crystal & symmetry & method & remark & highest phonon wavenumber at q = 0 (without LO–TO splitting) [1/cm] \\
\hline
B2GdWO6 & P21/c, monoclinic & ML-r²SCAN+U & without LO-TO splitting & 1377 \\
Ti2VSe4 & C2/m, monoclinic & ML-r²SCAN & without LO-TO splitting & 295 \\
B3GaSb4 & I-42m, tetragonal & ML-r²SCAN+rVV10 & without LO-TO splitting & 652 \\
PdSi3P4 & I-42m, tetragonal & ML-r²SCAN & without LO-TO splitting & 506 \\